Calculated results with some random noise added

approximate DFT-HSE06 run on rhombohedral lithium tantalate in R3c, V_O-mediated N_O diffusion, singly positive finished: migration barrier (within the (0 0 1) plane) = 1.77 eV